{"compound": "SrS3", "space_group": "P-421m", "system": "Sb substituting for S (Sb_S)", "method": "ML-DD-RSH-CAM", "remark": "further charges may be stable", "(0/−1) CTL above the VBM [eV]": 1.50}